A fitted model's guesses for possibly hypothetical materials (not first-principles results):

We ran ML-DFT (r2SCAN) on In2GeTe in I-42d and found that its κ_L (avg., isotopically pure, 300 K, r2SCAN-BTE) is 5.6 W/m-K.
We ran ML-hybrid DFT (HSE06) on a substitutional B impurity at the O site in CuGaAl2O5 (copper gallium aluminum oxide) in Pmmm (remark: further charges may be stable) and found that its (-1/0) acceptor level above the valence band is 1.49 eV.
We ran ML-r²SCAN+rVV10 on Ta4CuH33C3N35 in C2/m and found that its hole effective mass is 16.1 mₑ.
When amorphous SiO2/HfO2 with an oxide layer of 50% C and 50% Ti is calculated with ML-DFT (r2SCAN) (remark: a learned potential made the glass; this method failed a lab check; the HfO2 is largely crystalline), the shift in threshold voltage is -0.274 V.
We ran ML-HSE06 + spin-orbit coupling on In0.0625Al0.4375Ga0.5N/ZnO on GaN(10−10) (remark: this method failed a lab check) and found that its valence band step from the second layer to the first layer is -0.29 eV.
When Er3Ag5Rh6S (erbium silver rhodium sulfide) in P-1 is calculated with ML-DFT (PBEsol), the electron-phonon resistivity at 300 K is 34.1 μΩ-cm.
When amorphous Ta51Ti35Si14 oxide is calculated with ML-r²SCAN+rVV10 (remark: a learned potential made the glass), the gravimetric density is 5.76 g/cc.
We ran ML-hybrid DFT (HSE06) on a substitutional Mg impurity at the Y site in RbYS2 (rubidium yttrium sulfide) in R-3m (remark: further charges may be stable) and found that its (-1/0) acceptor level above the valence band is 0.54 eV.
We ran ML-DFT (r2SCAN) on Sc10At3C9 in P-6m2 and found that its electron-phonon resistivity at 300 K is 56 μΩ-cm.
We ran ML-r²SCAN+rVV10 on the interface between Re (0001) and Na2O (111) (antifluorite structure) (remark: this method failed a lab check) and found that its ideal work of separation (W_sep) is 0.60 J/m².
When Mn2PPdO9 in Pnma is calculated with ML-hybrid DFT (HSE06), the optical permittivity ε_opt is 6.33.
When a (01-12) slab of CoPdF6 (cobalt palladium fluoride) in R-3 is calculated with ML-r²SCAN+U+rVV10, the ionization potential (IP) is 8.60 eV.
We ran ML-DFT (r2SCAN) on a PbTi gate electrode on amorphous HfO2 (remark: a learned potential made the glass) and found that its unrelaxed work of adhesion is 1.25 J/m².
We ran ML-DFT (r2SCAN) on the (11-20) surface of Se2Ni3Be in P63/mmc and found that its WF is 4.82 eV.
When Sn2SiO6 in C2/c is calculated with ML-DFT (r2SCAN), the κ_L (avg., isotopically pure, 300 K, r2SCAN-BTE) is 3.3 W/m-K.
We ran ML-DFT (r2SCAN) on a crystalline TaTiC2 gate electrode on amorphous Al2O3 (remark: a learned potential made the glass) and found that its unrelaxed work of adhesion is 1.22 J/m².